Estimates for ideal, clean interfaces

estimated r²SCAN+rVV10 predicts that orthorhombic Y₄C₅(010) deposited on cubic ScAl₃(110) has a work of separation of 2.39 J/m².

estimated r²SCAN+rVV10 gives Nb(110)/MnP-structured PdSi(111) (remark: this method has passed no lab check, and failed one on pairs that react) a work of separation of 3.8 J/m².

estimated r²SCAN+rVV10 predicts that tetragonal TiSb₂(110) deposited on hexagonal Mg(0001) has a work of separation of 1.38 J/m².

estimated r²SCAN+rVV10 predicts that Fd-3m HfW2(100) on P63mc GaN(10-10) (remark: this method failed a lab check: work of separation) has a work of separation of 3.51 J/m².

estimated r²SCAN+rVV10 predicts that tetragonal ZrO₂(100) deposited on monoclinic BeP₂(110) has a work of separation of 0.64 J/m².

estimated r²SCAN+rVV10 gives orthorhombic FeAl₃Si₂(001) deposited on rock-salt LiF(100) (remark: this method failed a lab check: work of separation) a work of separation of 0.58 J/m².

estimated r²SCAN+rVV10 gives cubic PtSn₂(110) deposited on tetragonal Sn(100) a work of separation of 1.05 J/m².

estimated r²SCAN+rVV10 predicts that Mo(110)/orthorhombic perovskite-structured LaInO₃(010) (remark: this method failed a lab check: a work of adhesion's change between two substrates) has a work of separation of 2.87 J/m².

estimated r²SCAN+rVV10 predicts that hexagonal VP(10-10) deposited on trigonal Hf₂N₂S(0001) (remark: this method failed a lab check: work of separation) has a work of separation of 1.22 J/m².

estimated r²SCAN+rVV10 gives tetragonal Mo₃B₂(201) deposited on cubic CdS(110) (remark: this method failed a lab check: work of separation) a work of separation of 1.75 J/m².

estimated r²SCAN+rVV10 predicts that hexagonal PbI₂(0001) deposited on hexagonal SrP(10-10) has a work of separation of 0.61 J/m².

estimated r²SCAN+rVV10 predicts that orthorhombic Cu₂GeTe₃(101) deposited on vacancy-ordered double perovskite Cs₂ZrCl₆(111) (remark: this method failed a lab check: work of separation) has a work of separation of 0.27 J/m².

estimated r²SCAN+rVV10 gives Fm-3m Rh(100) on R-3m LiRhO2(0001) (remark: this method failed a lab check: work of separation) a work of separation of 0.99 J/m².

estimated r²SCAN+rVV10 predicts that CsCl-type NdZn(100) deposited on monoclinic Ir₄Si₅(001) has a work of separation of 3.38 J/m².

estimated r²SCAN+rVV10 gives Pm-3m MgPd(111) on P6/mmm HfB2(10-11) a work of separation of 2.99 J/m².

estimated r²SCAN+rVV10 gives cubic LaS(100) deposited on tetragonal BaO₂(001) (remark: this method failed a lab check: work of separation) a work of separation of 1.07 J/m².